Estimated by a model fitted to DFT

surrogate r²SCAN+rVV10 gives cubic HfO$_2$(111) with a monoclinic ZnV$_2$O$_6$(001) overlayer an ideal work of separation of 0.94 J m⁻².
surrogate r²SCAN+rVV10 gives hexagonal BN(0001) with a cubic ZnS(111)A overlayer an ideal work of separation of 0.28 J m⁻².
surrogate r²SCAN+rVV10 gives orthorhombic Ag$_3$Sn(100) with a W(100) [Im$\bar{3}$m] overlayer an ideal work of separation of 3.2 J m⁻².
surrogate r²SCAN+rVV10 gives C2/m TiO(001) on Pbcn CaNb2O6(100) (remark: this method failed a lab check: work of separation) an ideal work of separation of 1.28 J m⁻².
surrogate r²SCAN+rVV10 gives cubic Cs$_2$SnCl$_6$(100) with a cubic CoSi(110) overlayer (remark: this method failed a lab check: work of separation) an ideal work of separation of 0.23 J m⁻².
surrogate r²SCAN+rVV10 gives tetragonal Zr$_3$GeO$_8$(001) with a cubic HfC(100) overlayer (remark: this method failed a lab check: work of separation) an ideal work of separation of 1.84 J m⁻².
surrogate r²SCAN+rVV10 predicts that cubic LiCl(100) with a tetragonal PtS(001) overlayer has an ideal work of separation of 0.29 J m⁻².
surrogate r²SCAN+rVV10 predicts that orthorhombic BaZnF$_4$(110) with a cubic YSe(100) overlayer (remark: this method failed a lab check: work of separation) has an ideal work of separation of 0.85 J m⁻².
surrogate r²SCAN+rVV10 predicts that Fm-3m Pt(110) on Fm-3m KCl(110) (remark: this method failed a lab check: work of separation) has an ideal work of separation of 0.64 J m⁻².
surrogate r²SCAN+rVV10 predicts that tetragonal Ca$_4$As$_2$O(001) with a tetragonal Ni$_3$P(100) overlayer (remark: this method failed a lab check: work of separation) has an ideal work of separation of 1.78 J m⁻².
surrogate r²SCAN+rVV10 predicts that Al(111) on MgTiO3(0001) (ilmenite structure) (remark: this method failed a lab check: a work of adhesion's change between two substrates) has an ideal work of separation of 0.71 J m⁻².
surrogate r²SCAN+rVV10 predicts that cubic Nb$_3$Au(110) with a tetragonal TiH$_2$(101) overlayer has an ideal work of separation of 3.33 J m⁻².